| Formula | Symmetry | Functional | Result |
|---|---|---|---|
| potassium graphite(0001) | P6/mmm | ML-r²SCAN | work function 2.4 eV |
| CdLiNaTe$_{2}$ | P3m1 | ML-r²SCAN+rVV10 | mean electron effective mass 0.16 m_e |